Compound	Method	Remark	E<sub>c</sub> − E<sub>F</sub> at the interface [eV]
NbC(100)/monolayer WSe<sub>2</sub> junction	ML-r2SCAN+rVV10 with HSE06 band edges	this method failed a lab check	0.35
monolayer HfSe2 on Hf(10-10)	ML-r2SCAN+rVV10 with HSE06 band edges	this method failed a lab check	0.26
TaN(110)/monolayer ZrSe<sub>2</sub> junction	ML-r2SCAN+rVV10 with HSE06 band edges	this method failed a lab check	0.25
TaN(100)/monolayer MoSi<sub>2</sub>N<sub>4</sub> junction	ML-r2SCAN+rVV10 with HSE06 band edges	this method failed a lab check	-0.15
Pt(111)/monolayer GeS junction	ML-r2SCAN+rVV10 with HSE06 band edges	this method failed a lab check	1.17
Hf(10-10)/monolayer MoS<sub>2</sub> junction	ML-r2SCAN+rVV10 with HSE06 band edges	this method failed a lab check	0.98
Hf(0001)/monolayer HfSe<sub>2</sub> junction	ML-r2SCAN+rVV10 with HSE06 band edges	this method failed a lab check	0.22
Cd(10-10)/monolayer MoSSe (Se side down) junction	ML-r2SCAN+rVV10 with HSE06 band edges	this method failed a lab check	0.68
VN(100)/monolayer ZrS<sub>2</sub> junction	ML-r2SCAN+rVV10 with HSE06 band edges	this method failed a lab check	0.31
monolayer PbI2 on NiAl(110)	ML-r2SCAN+rVV10 with HSE06 band edges	this method failed a lab check	0.47
VSe<sub>2</sub>/monolayer PdS<sub>2</sub> junction	ML-r2SCAN+rVV10 with HSE06 band edges	this method failed a lab check	1.17
monolayer GaTe on NbSe2	ML-r2SCAN+rVV10 with HSE06 band edges	this method failed a lab check	1.68